Estimated by a model fitted to DFT

{"formula": "diamond-cubic Ge", "case": "vacant Ge site paired with Cl on the Ge sublattice at nearest-neighbour distance", "xc": "estimated HSE06", "pair binding energy at total charge 0 [eV]": 3.23}
{"formula": "polar orthorhombic HfO2", "case": "substitutional I on the O site next to a single Ag atom replacing Hf", "xc": "surrogate HSE06", "binding energy for Ag_Hf(+1) + I_O(+3) → Ag_Hf–I_O(+4) [eV]": 2.62}
{"formula": "anatase TiO2", "sg": "I41/amd", "case": "nearest-neighbour pair of a single Cl interstitial and the O_Ti substitutional defect", "xc": "ML-HSE06", "binding energy in the neutral charge state [eV]": 1.43}
{"formula": "InGaZnO4", "sg": "P2/m", "case": "single Si atom replacing In in the first coordination shell of Sr occupying one Ga site, an ordered alloy", "xc": "ML-predicted HSE06", "binding energy (positive if they attract) (Si_In(+1) + Sr_Ga(+1) → Si_In–Sr_Ga(+2)) [eV]": 0.52}
{"formula": "ZrSiO4", "sg": "I41/amd", "case": "first-neighbour pair formed by one P atom in place of a host Zr atom and substitutional Ta on the Zr site", "xc": "estimated HSE06", "pair binding energy at total charge 0 [eV]": 0.73}
{"formula": "m-ZrO2", "case": "nearest-neighbour configuration of an interstitial Na atom and the Si-on-O substitution", "xc": "surrogate HSE06", "binding energy associated with Si_O(0) + Na_i(+1) → Si_O–Na_i(+1) [eV]": 0.39}
{"formula": "4H-SiC", "case": "N_Si substitution beside Mg replacing a C atom", "xc": "ML-estimated HSE06", "complex binding energy for total charge 0 [eV]": 3.29}
{"formula": "h-BN", "sg": "P63/mmc", "case": "Cl on N's site next to Si on B's site", "xc": "ML-HSE06", "binding energy in the neutral charge state [eV]": 2.2}
{"formula": "wurtzite GaN", "case": "La on Ga's site next to Zn on Ga's site", "xc": "estimated HSE06", "energy released by the reaction La_Ga(0) + Zn_Ga(-1) → La_Ga–Zn_Ga(-1) [eV]": 0.1}
{"formula": "hexagonal La2O3", "case": "nearest-neighbor pair of a N atom occupying an O site and a Ca_La substitution", "xc": "estimated HSE06", "binding energy (positive if they attract) (Ca_La(0) + N_O(+5) → Ca_La–N_O(+5)) [eV]": 1.32}
{"formula": "rutile SnO2", "case": "substitutional Ge on the Sn site and the Zn_Sn substitutional defect side by side", "xc": "ML-HSE06", "complex binding energy, Ge_Sn(0) + Zn_Sn(-2) → Ge_Sn–Zn_Sn(-2) [eV]": 0.14}
{"formula": "beta-Ga2O3", "sg": "C2/m", "case": "Nb at a site normally held by Ga immediately neighbouring the Li_Ga substitutional defect", "xc": "ML-HSE06", "binding energy (Fermi level at the conduction band's bottom) [eV]": 0.55}
{"formula": "zinc-blende Si0.5Ge0.5", "case": "complex of a substitutional vanadium impurity at the germanium site and manganese at an interstitial site, ordered arrangement of the alloy atoms", "xc": "surrogate hybrid DFT (HSE06)", "binding energy (positive if they attract) (between neutral defects) [eV]": 1.81}
{"formula": "zinc-blende InP", "case": "Ca on the In site paired with a Mn interstitial", "xc": "ML-predicted HSE06", "binding energy of the pair in charge state +1 [eV]": 0.93}
{"formula": "zinc-blende GaP", "case": "Sr occupying one Ga site paired with O occupying one P site at nearest-neighbour distance", "xc": "estimated HSE06", "binding energy of the pair in charge state -1 [eV]": 1.41}
{"formula": "bulk 2H-WSe2", "case": "In on W's site next to In on W's site", "xc": "estimated HSE06", "pair binding energy for a Fermi level at the conduction band's bottom [eV]": -1.52}
{"formula": "α-quartz SiO2", "case": "single C atom replacing O next to the V_Si defect", "xc": "ML-predicted HSE06", "energy gain upon C_O(+1) + v_Si(0) → C_O–v_Si(+1) [eV]": 8.92}
{"formula": "bixbyite Y2O3", "case": "Ge_Y-Nb_Y complex", "xc": "surrogate HSE06", "binding energy of the neutral pair [eV]": 1.79}
{"formula": "Hf0.5Zr0.5O2 in hafnia's polar orthorhombic form, with Hf and Zr in alternate (001) planes", "case": "single Cd atom replacing Hf paired with Be substituting for Hf at nearest-neighbour distance", "xc": "ML-estimated HSE06", "binding energy (positive if they attract) (Be_Hf(0) + Cd_Hf(-2) → Be_Hf–Cd_Hf(-2)) [eV]": 1.03}
{"formula": "sinoite (Si2N2O)", "case": "single Fe interstitial directly beside substitutional C on the N site", "xc": "surrogate HSE06", "binding energy (positive if they attract) (C_N(0) + Fe_i(+1) → C_N–Fe_i(+1)) [eV]": 1.13}
{"formula": "diamond", "case": "complex of a P_C substitution and Pd on the C site", "xc": "ML-estimated HSE06", "equilibrium binding energy at the valence band's top [eV]": -1.48}
{"formula": "alpha-quartz GeO2", "sg": "P3121", "case": "Sb on Ge's site next to interstitial Ni", "xc": "ML-HSE06", "binding energy (positive if they attract) (Sb_Ge(+1) + Ni_i(0) → Sb_Ge–Ni_i(+1)) [eV]": 0.4}
{"formula": "diamond cubic Si", "sg": "Fd-3m", "case": "Cl atom at an interstitial site beside substitutional In on the Si sublattice", "xc": "estimated HSE06", "binding energy in the neutral charge state [eV]": 1.66}
{"formula": "alpha-Al2O3", "sg": "R-3c", "case": "complex of S at an O site and the O vacancy", "xc": "ML-estimated HSE06", "fixed-charge binding energy (q = +4) [eV]": -0.34}